Approximate values from a learned model for possibly hypothetical materials (not simulated directly).

With ML-r²SCAN+rVV10 and r²SCAN, we obtain for La₃ScP₄Se₁₂ [P1̄, triclinic] a highest polar longitudinal frequency of 466 cm-1.